These calculated values have been blurred a little, so none is exact

Compound & Symmetry & System & Functional & Remark & Result \\
\hline
anatase TiO2 & - & O monovacancy and the Al-on-Ti substitution on neighbouring sites & approximate HSE06 & - & defect-pair binding energy for Al_Ti(-1) + v_O(+2) → Al_Ti–v_O(+1) 0.47 eV \\
wurtzite BeO & - & F in place of one O atom paired with a F atom occupying an O site & approximate HSE06 & - & binding energy at E_F = mid-gap -0.12 eV \\
La2O3 & P-3m1 & Br migration by the interstitial mechanism, hexagonal, charge +1 & approximate r2SCAN & - & kinetic barrier to long-range diffusion (within the (0 0 1) plane) 2.08 eV \\
beta-Ga2O3 & C2/m & empty O lattice site and substitutional Ca on the Ga site side by side & approximate HSE06 & - & +1/-1 level, VBM-referenced 3.42 eV \\
cubic Y2O3 & - & silicon at an yttrium site beside hafnium on the yttrium site & approximate HSE06 & - & reaction energy gain for Hf_Y(+1) + Si_Y(-1) → Hf_Y–Si_Y(0) 0.35 eV \\
Al2O3 & - & As on interstitial sites in the -1 charge state, θ-phase & approximate r2SCAN & - & migration barrier (along [0 1 0]) 0.34 eV \\
monoclinic HfO2 & - & single Si atom replacing Hf and substitutional Nb on the Hf site on neighbouring sites & approximate HSE06 & - & binding energy (positive if they attract) (Fermi level at mid-gap) -0.01 eV \\
zircon, ZrSiO4 & - & silicon vacancy & approximate HSE06 & v_Si(0) can rearrange into a lower defect; the host may rearrange around v_Si(0); the host may rearrange around v_Si(-1); v_Si can rearrange into a lower defect & ε(0/-1) referenced to the valence band edge 2.35 eV \\
rhombohedral LiTaO3 & - & La(i)^+3 & approximate r2SCAN & - & migration energy (within the (0 0 1) plane) 4.82 eV \\
HfSiO4 & I41/amd & empty Hf lattice site next to substitutional P on the Si site & approximate HSE06 & P_Si–v_Hf can rearrange into a lower defect & neutral complex dissociation energy 5.94 eV \\
silicon & - & Si at an interstitial site in the first coordination shell of the Bi-on-Si substitution & approximate HSE06 & - & thermodynamic charge transition level (+3/+1) from the valence band 0.27 eV \\
4H-SiC & - & nearest-neighbor pair of a Be atom occupying a Si site and substitutional Be on the Si sublattice & approximate HSE06 & Be_Si–Be_Si can rearrange into a lower defect & energy of the -2/-3 transition above the valence band top 1.37 eV \\
fluorite CaF2 & - & sodium in place of one calcium atom paired with interstitial hydrogen & approximate HSE06 & - & binding energy, neutral complex from neutral partners 6.26 eV \\
low quartz (SiO2) & - & hydrogen atom at an interstitial site beside a hydrogen atom at an interstitial site & approximate HSE06 & - & binding energy (positive if they attract) (between neutral defects) 4.41 eV \\
bixbyite Sc2O3 & - & first-neighbour pair formed by one N atom in place of a host O atom and one Si atom in place of a host Sc atom & approximate HSE06 & N_O–Si_Sc(+6) may not be converged; the host may rearrange around N_O–Si_Sc(+6) & (+6/+5) level measured from the valence band maximum 1.13 eV \\
bixbyite In2O3 & Ia-3 & C_O-Mg_In complex & approximate HSE06 & C_O–Mg_In(+3) has rearranged away from the named sites; at or just beyond a band edge in HSE06 & (+3/0) level measured from the valence band maximum 2.93 eV \\
zinc-blende AlAs & F-43m & nearest-neighbor pair of a vacant As site and Be replacing an Al atom & approximate HSE06 & - & pair binding energy (Be_Al(-1) + v_As(+1) → Be_Al–v_As(0)) 0.67 eV \\
W & Im-3m & interstitial H atoms, bcc & approximate r2SCAN & - & activation energy for migration (in all three dimensions) 0.27 eV \\
monoclinic ZrO2 & - & Y on the Zr sublattice and Nb on the Zr sublattice side by side & approximate HSE06 & - & complex binding energy with E_F at the conduction band's bottom -0.03 eV \\
zinc-blende GaAs & F-43m & nearest-neighbor pair of sulfur replacing an arsenic atom and substitutional beryllium on the gallium sublattice & approximate HSE06 & - & neutral complex dissociation energy 1.96 eV \\
c-BN & - & substitutional Si on the B site immediately neighbouring Be on the B sublattice & approximate HSE06 & - & E_B (neutral) 6.53 eV \\
β-Si3N4 & - & C occupying one Si site with Ti at a site normally held by Si as its nearest neighbour & approximate HSE06 & - & ε(-2/-3) above the valence band maximum 5.18 eV \\
wurtzite ZnO & P63mc & Cu_Zn-Si_Zn pair & approximate HSE06 & - & binding energy of the pair in charge state +2 0.38 eV \\
C & Fd-3m & O on C's site next to P on C's site & approximate HSE06 & - & +1/0 level, VBM-referenced 2.23 eV \\